None of the values below was calculated or measured; each is a machine-learned estimate of what the named method would yield. Some random noise has been added.

Going by ML-HSE06, the pair binding energy (energy of the isolated neutral defects minus that of the neutral pair) for the 1NN complex of substitutional S on the N site with Bi at a site normally held by Si in Si3N4 (P63/m) should be 3.42 eV.
The relaxed film-substrate work of separation obtained with ML-r2SCAN for PtSi(111) (MnP structure) covered first with a sheet density of 9.8e14 F atoms per cm² and then with Sn(100) (remark: not checked against measurements) is about 0.1 J/m2.
Note that the ML-HSE06 binding energy for the first-neighbour pair formed by a single Cl atom replacing O and an extra Al atom between lattice sites in TiO2 (I41/amd) (remark: all defects neutral) is about -0.8 eV.
In the case of the RuAl(110)-on-CrB-type NbB(111) interface carrying 8.1 atoms/nm² of Ti (remark: not checked against measurements), the relaxed work of separation from ML-r2SCAN is 3.7 J/m2.
The relaxed adhesion energy (work per area to split the interface, minimized over which surface keeps the impurity) for an interface holding 4.1e14 atoms/cm² of N between Sb(0001) and orthorhombic perovskite-type LaGaO3(120) (remark: this method failed a lab check: a work of adhesion's change between two substrates), according to ML-r2SCAN+rVV10, is 0.34 J/m².
The table lists the ML-HSE06 binding energy (energy released when two neutral defects form a neutral pair) for a defect pair in SiGe, ordered as zinc blende (the real alloy is random) with the La_Ge substitutional defect next to the B_Ge substitutional defect as 0.76 eV.
Note on one Se atom in place of a host Si atom at the interface that Si(110) forms with ScGa3 (remark: an idealized interface): dopant segregation energy (best interface site relative to the semiconductor interior, negative if the interface is preferred) with ML-r2SCAN is -3.7 eV.
The binding energy (neutral pair relative to its separate neutral parts, positive if bound) obtained with ML-HSE06 for the 1NN complex of one As atom in place of a host N atom with Hf substituting for Ga in GaN (P63mc) is -0.3 eV.
[ML-r2SCAN+rVV10] The relaxed work of separation (impurity left on the energetically preferred surface) for NiAl(110) on fluorite-type CoSi2(110) with 4.2 atoms/nm² of O trapped beneath the film (remark: this method has passed no lab check, and failed one on pairs that react) is 1.9 J/m2.
